Within ML-HSE06+SOC, InxGa1−xAs (x = 0.125)/AlAs1−xPx (x = 0.25), strained to GaAs (001) (remark: this method failed a lab check) is found to have a VBM of In0.125Ga0.875As relative to AlAs0.75P0.25 of 0.73 eV.
Within ML-r²SCAN+rVV10, a film of Fm-3m K2PtCl6 (100) on Pm-3m TmTl (111), fit 3 (remark: this method failed a lab check) is found to have a separation work of 1.25 J m-2.
Within an ML model of a learned potential, amorphous Ga23Se77 is found to have a mass per unit volume of 4.38 g/cm³.
SrZnHO2 (space group I213) was studied in ML-r²SCAN and HSE06, where its ε(0) equals 11.7.